Surrogate-model predictions

[ML-r²SCAN+rVV10] hexagonal palladium monotelluride (10-10) grown on monoclinic yttrium disilicate (010) (remark: this method failed a lab check: work of separation): work of separation = 0.48 J/m²